Estimates for ideal, clean interfaces

P4/mmm FePt(101) on Fd-3m C(111) | ML-r2SCAN+rVV10 (remark: this method failed a lab check: work of separation) | work of separation W_sep: 3.7 J/m^2